Learned estimates of DFT results:

We ran ML-r2SCAN meta-GGA on TaMn5Mo4 in No. 51 and found that its imaginary part of the dielectric constant at a wavelength of 633 nm is 29.2.
We ran ML-r2SCAN + spin-orbit coupling on CaSr3GeN4 in No. 8 and found that its conduction-band spin-splitting constant α is 0.0496 eV Å.